Within ML-r2SCAN+rVV10, the (211) surface of ScAs [Pm-3m] is found to have a surface energy σ of 0.50 J/m^2. a (011)-oriented RbHB2P2O9 surface [#14] was studied in ML-r2SCAN+rVV10, where its surface energy σ equals 0.47 J/m^2. a (10-17)-oriented Zr3La5N8 surface [#166] was studied in ML-r2SCAN, where its surface energy σ equals 0.95 J/m^2. a (114)-oriented Mg2Pd4Sc3 surface [#139] was studied in ML-r2SCAN, where its surface energy σ equals 1.25 J/m^2. Within ML-r2SCAN, a (310)-oriented Ta4SrNa3S12 surface [#204] is found to have a surface energy σ of 0.41 J/m^2. a (211)-oriented Al2CuIr surface [#225] was studied in ML-r2SCAN, where its surface energy σ equals 1.66 J/m^2. a (001)-oriented RhRuAl2 surface [#2] was studied in ML-r2SCAN, where its surface energy σ equals 2.23 J/m^2. The (10-10) surface of Cu3NiPt [P-62c] was studied in ML-r2SCAN, where its surface energy σ equals 1.78 J/m^2. The (010) surface of Ti3BePd4N [Amm2] was studied in ML-r2SCAN, where its surface energy σ equals 1.95 J/m^2. Within ML-r2SCAN, a (-211)-oriented Ta2Ce3Hf2ZnO16 surface [#1] is found to have a surface energy σ of 1.09 J/m^2. Within ML-r2SCAN+rVV10, the (110) surface of Tl2Cd3Te4 [Ibam] is found to have a surface energy σ of 0.33 J/m^2. a (100)-oriented Al2Ho2ZnCd3Cs4Te12 surface [#5] was studied in ML-r2SCAN, where its surface energy σ equals 0.24 J/m^2.